cubic Tb4Pb4Se7O7 (Fd-3m); ML-DFT-r2SCAN; C12: 63 GPa
trigonal BaAl2Zn3P6 (P-3m1); ML-DFT-r2SCAN; C12: 49 GPa